# Neural-network predictions for possibly hypothetical materials

ML-r2SCAN meta-GGA predicts that trigonal Na$_{4}$Li$_{2}$Ge$_{3}$O$_{9}$ (P$\bar{3}$1m, No. 162) (at 300 kelvin) has a frequency at which the normalised accumulated lattice thermal conductivity reaches 90% of 214 cm⁻¹.
ML-r²SCAN+rVV10 predicts that trigonal Ra$_{3}$Se$_{2}$S (P$\bar{3}$, No. 147) (at 300 kelvin) has a frequency at which the normalised accumulated lattice thermal conductivity reaches 90% of 66.4 cm⁻¹.
ML-r2SCAN meta-GGA gives tetragonal Zn$_{3}$BeTe$_{4}$ (I$\bar{4}$2m, No. 121) (at 300 kelvin) a frequency at which the normalised accumulated lattice thermal conductivity reaches 90% of 73.5 cm⁻¹.
ML-r2SCAN meta-GGA gives InAl2As3 (Imm2) (at 300 K) a frequency at which the normalised accumulated lattice thermal conductivity reaches 90% of 115 cm⁻¹.
ML-r2SCAN meta-GGA gives tetragonal Sr$_{2}$ZnP$_{2}$ (I4/mmm, No. 139) (at 300 kelvin) a frequency at which the normalised accumulated lattice thermal conductivity reaches 90% of 125 cm⁻¹.
ML-r2SCAN meta-GGA predicts that tetragonal TiSnO$_{3}$ (P4mm, No. 99) (at 300 kelvin) has a frequency at which the normalised accumulated lattice thermal conductivity reaches 90% of 350 cm⁻¹.
ML-r2SCAN meta-GGA gives rhombohedral MnTi$_{3}$O$_{8}$ (R$\bar{3}$m, No. 166) (at 300 kelvin) a frequency at which the normalised accumulated lattice thermal conductivity reaches 90% of 262 cm⁻¹.
ML-r²SCAN+U predicts that monoclinic CaU$_{2}$O$_{6}$ (C2/m, No. 12) (at 300 kelvin) has a frequency at which the normalised accumulated lattice thermal conductivity reaches 90% of 236 cm⁻¹.